These calculated values have been blurred a little, so none is exact.

Note on Mo Σ5(310) GB + C_i (site 2) + C_Mo (loose site) in a ×2 cell: per-defect segregation energy with approximate r2SCAN (Ansatz, on a learned potential's structure, coarse mesh) is about -0.42 eV.
Estimated barrier height for electrons going from K₂O to HfO₂ for cubic HfO₂(111) on top of cubic K₂O(111) (approximate r2SCAN+rVV10 with HSE06 band edges): -2.17 eV.
With the approximate HSE06+SOC functional, the barrier height for holes going from In₀.₉₃₇₅Ga₀.₀₆₂₅As to GaAs₀.₃₁₂₅Sb₀.₆₈₇₅ for a Ga₀.₀₆₂₅In₀.₉₃₇₅As/GaSb₀.₆₈₇₅As₀.₃₁₂₅ heterostructure, pseudomorphic on InP(110) works out to about -0.4 eV.
Q: What is the approximate r2SCAN+rVV10 with HSE06 band edges barrier height for holes going from TiNBr to PbFI for a PbFI/TiNBr heterobilayer (remark: this method failed a lab check: barrier for holes)? A: about -0.10 eV.
With exchange and correlation described by approximate dielectric-dependent hybrid+SOC, the barrier height for electrons going from β-Al₀.₅In₀.₅GaO₃ to β-Al₁.₂₅Ga₀.₇₅O₃ for β-Al0.5In0.5GaO3/β-Al1.25Ga0.75O3 on β-Ga2O3(010) is about 1.46 eV.
The table lists the approximate r2SCAN+rVV10 with HSE06 band edges barrier height for holes going from SnS₂ to GaTe for a GaTe/SnS₂ heterobilayer (remark: this method failed a lab check: barrier for holes) as about -1.65 eV.
The value we adopt for the approximate HSE06 hybrid DFT association energy (neutral defects, positive = bound) of Cl on O's site next to Si on Zn's site in wurtzite ZnO (P63mc) is -1.62 eV.
What does approximate r2SCAN+rVV10 with HSE06 band edges give for the barrier height for holes going from GaS to HfNCl of a HfNCl/GaS heterobilayer (remark: this method failed a lab check: barrier for holes)? about 0.7 eV.
Note on rhombohedral KYS₂(10-14) on top of chalcopyrite ZnSnSb₂(110): barrier height for holes going from KYS₂ to ZnSnSb₂ with approximate r2SCAN+rVV10 with HSE06 band edges is -2.33 eV.
As for Pbca HfO2(010) on Fm-3m Na2O(110), the barrier height for electrons going from Na₂O to HfO₂ with approximate r2SCAN+rVV10 with HSE06 band edges comes out at 2.41 eV.
Within approximate r2SCAN+rVV10 with HSE06 band edges, the barrier height for electrons going from PtSe₂ to SnSe for SnSe on PtSe2 comes to about 0.7 eV.
